Values estimated by a neural network for known or invented materials.

Calculations on the AlxGa1−xN (x = 0.125)–InxAl1−xN (x = 0.25) heterointerface on a (10−10) GaN substrate with ML-HSE06 with spin–orbit coupling (remark: this method failed a lab check) yield a CBO (In0.25Al0.75N − Al0.125Ga0.875N) of -0.08 eV. Calculations on the InxAl1−xSb (x = 0.8125)–InxAl1−xAs (x = 0.625) heterointerface on a (001) In0.81Al0.19As substrate with ML-HSE06 with spin–orbit coupling (remark: this method failed a lab check) yield a CBO (In0.625Al0.375As − In0.8125Al0.1875Sb) of -0.41 eV. Calculations on the GaAs1−xPx (x = 0.75)–Al0.1875Ga0.8125As0.3125P0.6875 heterointerface on a (001) GaP substrate with ML-HSE06 with spin–orbit coupling (remark: this method failed a lab check) yield a CBO (Al0.1875Ga0.8125As0.3125P0.6875 − GaAs0.25P0.75) of -0.11 eV. With ML-HSE06 with spin–orbit coupling, we obtain for the ZnS1−xSex (x = 0.6875)–AlP heterointerface on a (001) GaAs substrate (remark: this method failed a lab check) a CBO (AlP − ZnS0.3125Se0.6875) of -0.31 eV. Calculations on the Hg0.625Zn0.1875Cd0.1875S0.125Se0.875–HgxCd1−xTe (x = 0.625) heterointerface on a (001) GaSb substrate with ML-HSE06 with spin–orbit coupling (remark: this method failed a lab check) yield a CBO (Hg0.625Cd0.375Te − Hg0.625Zn0.1875Cd0.1875S0.125Se0.875) of 0.51 eV. With ML-HSE06 with spin–orbit coupling, we obtain for InAs/In0.625Al0.375Sb on GaSb(001) (remark: this method failed a lab check) a CBO (In0.625Al0.375Sb − InAs) of 1.20 eV. With ML-HSE06 with spin–orbit coupling, we obtain for Si0.0625Ge0.9375/Al0.4375Ga0.5625As on In0.625Al0.375As(001) (remark: this method failed a lab check) a CBO (Al0.4375Ga0.5625As − Si0.0625Ge0.9375) of 0.46 eV. With ML-HSE06 with spin–orbit coupling, we obtain for the MgS–InAs heterointerface on a (001) Ge substrate (remark: this method failed a lab check) a CBO (InAs − MgS) of -1.17 eV.